Surrogate-model predictions

quartz (SiO2) (P3221), substitutional O on the Si sublattice beside substitutional Ge on the Si sublattice by ML-predicted HSE06 (remark: shallow levels aren't counted) => transition level above valence band (+2/+1) 0.5 eV
monoclinic HfO2, Mn_i interstitial beside an extra, interstitial Be atom by ML-estimated HSE06 => association energy for Be_i(+2) + Mn_i(0) → Be_i–Mn_i(+2) 0.34 eV
4H-SiC, single In atom replacing Si next to the Ga-on-C substitution by ML-estimated HSE06 (remark: shallow levels aren't counted) => transition level below conduction band (+1/0) 2.41 eV
silicon, complex of O substituting for Si and the Mn_i defect at nearest-neighbour separation by ML-predicted HSE06 => binding energy (positive if they attract) (between neutral defects) 2.15 eV